{"formula": "BaSi2O5", "sg": "Cmce", "xc": "ML-r2SCAN meta-GGA", "average linear thermal expansion coefficient at 300 K [×10⁻⁶ K⁻¹]": 10.6}
{"formula": "RbTaTeO6", "sg": "Imma", "xc": "ML-r2SCAN, quasi-harmonic to first order", "average linear CTE at 300 K (r2SCAN) [×10⁻⁶ K⁻¹]": 6.3}
{"formula": "Pt5Zr4Ge", "sg": "P4/mmm", "xc": "ML-r2SCAN, quasi-harmonic to first order", "average linear CTE at 300 K (r2SCAN) [×10⁻⁶ K⁻¹]": 10.1}
{"formula": "Na5Nd4Ti4O16F", "sg": "I-4", "xc": "ML-r2SCAN, quasi-harmonic to first order", "average linear CTE at 300 K (r2SCAN) [×10⁻⁶ K⁻¹]": 13.7}